formula & functional & closest atomic contact across the interface [Å] \\
\hline
I4/mcm TlInTe2(100) on F-43m ZnSe(100) & ML-r2SCAN+rVV10 & 2.69 \\
R3m GeTe(11-20) on Pnma LaRhO3(001) & ML-r2SCAN+rVV10 & 1.87 \\
Fm-3m Al(100) on Pm-3m YZn(110) & ML-r2SCAN+rVV10 & 2.60 \\
C2/m Gd3BiO3(100) on P-3m1 MgI2(01-11), fit 3 & ML-r2SCAN+rVV10 & 1.94 \\